Estimates from a network trained on simulations (not simulated directly).

orthorhombic Mg$_3$CdSe$_4$ in Pmn2$_1$ by ML-r²SCAN+rVV10 and r²SCAN → polaron mass for holes 1.9 mₑ
orthorhombic GdIrO$_3$ in Pnma by ML-r²SCAN → polaron mass for holes 2.2 mₑ
tetragonal Hf$_{15}$SiO$_{32}$ in I-42m by ML-r²SCAN → polaron mass for holes 7 mₑ
cubic Ca$_9$Sb$_3$AsN$_2$ in P2$_1$3 by ML-r²SCAN+rVV10 and r²SCAN → polaron mass for holes 0.4 mₑ
BaRaSrSnTe4 in P2/m by ML-r²SCAN+rVV10 and r²SCAN → polaron mass for holes 1.4 mₑ
Ca18H10C16Se9N10 in Ima2 by ML-r²SCAN+rVV10 and r²SCAN → polaron mass for holes 4 mₑ
tetragonal SrInAlTe$_4$ in P4/nbm by ML-r²SCAN+rVV10 and r²SCAN → polaron mass for holes 0.7 mₑ
trigonal Zn$_4$TeSe$_3$ in P3m1 by ML-r²SCAN+rVV10 and r²SCAN → polaron mass for holes 0.9 mₑ